{"formula": "ZnAl4Be3As4O4", "sg": "Pmc2_1", "xc": "ML-r2SCAN meta-GGA", "electronic permittivity": 6.06}
{"formula": "ThSc2In10Te2S12", "sg": "Cm", "xc": "ML-r2SCAN meta-GGA", "formation energy [eV per atom]": -1.02}
{"formula": "LaSb (100) contact to MgB4 (100)", "xc": "ML-r²SCAN+rVV10 with HSE06 band edges", "remark": "this method failed a lab check", "electron barrier [eV]": 1.12}
{"formula": "amorphous Al0.8Sr0.2O1.4 on top of 4H-SiC", "xc": "ML-r²SCAN with hybrid band edges", "remark": "a learned potential made the glass; this method failed a lab check", "electron barrier [eV]": 0.86}